compound & space group & system & theory & remark & result \\
\hline
(100) SrLaMgIn surface & F-43m & - & ML-r2SCAN meta-GGA & - & vacuum work function 3.1 eV \\
Ge37S18Se19Si26 glass & - & - & ML-r²SCAN+rVV10 & a learned potential made the glass & mass density ρm 3.7 g cm⁻³ \\
ThHf2SnO8 & I-42m & - & ML-r2SCAN meta-GGA & - & isotopically pure average lattice thermal conductivity at room temperature (r2SCAN, BTE) 3 W m-1 K-1 \\
nickel(111)/barium fluoride (110) interface & - & - & ML-r²SCAN+rVV10 with HSE06 band edges & - & electron injection barrier 3.7 eV \\
Sr6Li2CuBi3Se3 & P21/m & (100) surface & ML-r2SCAN meta-GGA & - & valence band maximum below the vacuum level 3.2 eV \\
LiCe2B3N6 & C2/c & - & ML-DFT (PBEsol) & - & predicted energy gap 0.8 eV \\
C17H14O5S & P-1 & - & ML-r²SCAN+rVV10 & - & hole mass 10 m0 \\
Ti4CoCu & P4/mmm & - & ML-r2SCAN meta-GGA & - & Drude plasma frequency 3.3 eV \\